The (211) surface of MgPtH3 (Pm-3m) was studied in ML-r²SCAN, where its electron work function equals 4.2 eV.
Within ML-r²SCAN, the (001) surface of Mg7Ti8RuPt (Cmme) is found to have an electron work function of 3.6 eV.